Estimates for ideal, clean interfaces

ML-predicted r2SCAN+rVV10 run on film of NdZn(111) on Na2Te(111) (remark: this method failed a lab check: work of separation) finished: work of separation W_sep = 1 J m-2
ML-predicted r2SCAN+rVV10 run on film of SiS2(010) on NdSF(001) finished: work of separation W_sep = 0.34 J m-2